Rough figures, taken from calculations and perturbed at random.

Entry for arsenic substituted for phosphorus at the interface of In0.5Al0.5P grown on In0.5Ga0.5P(001) (sheet concentration of 1.55×10¹⁴ atoms/cm²): approximate r2SCAN ΔE_seg (In0.5Al0.5P bulk → interface) = about -0.05 eV.
As for the hydrogen interstitial at the interface between In0.5Ga0.5As and the InP(001) substrate (sheet concentration of 1.43×10¹⁴ atoms/cm²), the ΔE_seg (In0.5Ga0.5As bulk → interface) with approximate HSE06 comes out at about -0.01 eV.
Using approximate r2SCAN, we find that the segregation energy from bulk Ge for Sb in place of Ge or Si at the interface of Si0.5Ge0.5 on Ge(001) (1.55×10¹⁴ per cm²) (remark: the alloy is an ordered stand-in) is -0.17 eV.
With the approximate r2SCAN functional, the segregation energy from bulk Si for an interfacial Al_Ge or Al_Si defect in the Ge/Si(001) heterostructure (sheet concentration of 0.84×10¹⁴ atoms/cm²) works out to about -0.5 eV.
For the ΔE_seg (Si0.75Ge0.25 bulk → interface) of an interstitial H atom at the Si0.75Ge0.25-on-Si(001) interface (sheet concentration of 0.84×10¹⁴ atoms/cm²) (remark: the alloy is an ordered stand-in), approximate r2SCAN yields about 0.02 eV.
Note on carbon occupying germanium or silicon sites at the interface of silicon grown on (001)-oriented Si0.75Ge0.25 (sheet concentration of 0.41×10¹⁴ atoms/cm²) (remark: the alloy is an ordered stand-in): ΔE_seg (Si0.75Ge0.25 bulk → interface) with approximate r2SCAN is -0.04 eV.
Based on approximate r2SCAN, the segregation energy from bulk Ge for an interfacial In_Ge or In_Si defect in the Ge/Si(110) heterostructure (sheet concentration of 0.8×10¹⁴ atoms/cm²) is estimated at about 0.0 eV.
This section concerns Mn_Al, Mn_Ga or Mn_In at the In0.5Al0.5As/In0.5Ga0.5As(001) interface (sheet concentration of 1.44×10¹⁴ atoms/cm²), whose ΔE_seg (In0.5Al0.5As bulk → interface) in approximate r2SCAN is -0.15 eV.
The table lists the approximate r2SCAN segregation energy from bulk Si for zinc occupying Ge or Si lattice sites at the interface of Si0.5Ge0.5 on (001)-oriented silicon (sheet concentration of 0.84×10¹⁴ atoms/cm²) (remark: the alloy is an ordered stand-in) as -0.5 eV.
The value we adopt for the approximate r2SCAN segregation energy from bulk Ge of Sn in place of Ge at the interface of GaAs on Ge(110) (0.73×10¹⁴ per cm²) is about -0.09 eV.
Modelling Fe_Al, Fe_Ga or Fe_In at the In0.5Al0.5P/In0.5Ga0.5P(001) interface (sheet concentration of 1.55×10¹⁴ atoms/cm²) with approximate HSE06, one finds that the ΔE_seg (In0.5Al0.5P bulk → interface) is about -0.07 eV.
For reference, the approximate r2SCAN segregation energy from bulk Si for an interfacial Bi_Ge or Bi_Si defect in the Ge/Si(110) heterostructure (sheet concentration of 1.59×10¹⁴ atoms/cm²) is 0.0 eV.
The entry for interfacial Ga occupying Al or In lattice sites in the In0.5Al0.5As/InP(001) heterostructure (sheet concentration of 1.43×10¹⁴ atoms/cm²) records the approximate r2SCAN ΔE_seg (InP bulk → interface) as about -0.06 eV.
Modelling arsenic occupying Ge or Si lattice sites at the interface of Si0.5Ge0.5 on (110)-oriented silicon (sheet concentration of 0.6×10¹⁴ atoms/cm²) (remark: the alloy is an ordered stand-in) with approximate r2SCAN, one finds that the segregation energy from bulk Si is about 0.0 eV.
